Estimates only: a machine-learned model predicted what each named method would give, and no value below is a calculation or measurement. Some random noise has been added.

ML-estimated r2SCAN interface segregation energy (lowest-energy interface site minus semiconductor bulk site) for a substitutional gallium atom at the boundary between Ge(111) and a film of CoSi (FeSi type) (remark: an idealized interface): -0.4 eV.
For TiN(001) on N-ended TaN(10-12) (tungsten carbide type) with 2.3e14 atoms/cm² of manganese where the two meet (remark: this method has passed no lab check, and failed one on pairs that react), we find the ML-estimated r²SCAN+rVV10 relaxed separation work to be about 1.1 J/m².
In ML-estimated HSE06, the E<sub>b</sub> for neutral pair from neutral constituents (positive = bound) associated with interstitial Cl next to interstitial Pd in cubic Y2O3 (Ia-3) is 3.8 eV.
ML-estimated r2SCAN puts the segregation energy (final minus initial energy as the dopant leaves the semiconductor interior for the best interface site) for interstitial tantalum at the interface between La3Se4 (relaxed from COD 1537932) and Ge(100) (remark: an idealized interface) at about -1.7 eV.
Modelling the Cd (hcp)/Si(110) interface with an interstitial vanadium atom (remark: an idealized interface) with ML-estimated r2SCAN, one finds that the energy of segregation (dopant at the optimal interface site minus dopant in the semiconductor) is -1.1 eV.
We report the ML-estimated r2SCAN segregation energy per atom (most stable interface position minus a position inside the semiconductor) for substitutional tellurium on the Ge site sitting between the a-PrYO3 film and the Ge(100) surface (remark: an idealized interface; a learned potential made the glass) as -3.5 eV.
